Rough figures, taken from calculations and perturbed at random

approximate HSE06 run on monoclinic ZrO₂, Zr-site Si complexed with Zr-site La (remark: the host may rearrange around La_Zr–Si_Zr(+1)) finished: charge-state transition level (+1/0) referenced to the VBM = 0.76 eV
approximate HSE06 run on monoclinic HfO₂ in No. 14, Hf-site Mg complexed with Hf-site Mg (remark: the host may rearrange around Mg_Hf–Mg_Hf(+1); a lower state of Mg_Hf–Mg_Hf(+1) may be missing; the host may rearrange around Mg_Hf–Mg_Hf(0)) finished: charge-state transition level (+1/0) referenced to the VBM = 0.26 eV
approximate HSE06 run on 2H-WSe2 in P63/mmc, vacancy of W next to a vacancy of W (remark: v_W–v_W(-3) may not be converged) finished: charge-state transition level (-2/-3) referenced to the VBM = 0.74 eV
approximate HSE06 run on alpha-Al₂O₃ in No. 167, Al-site Ti complexed with Al-site La finished: acceptor ionization energy (0/-1) = 6.58 eV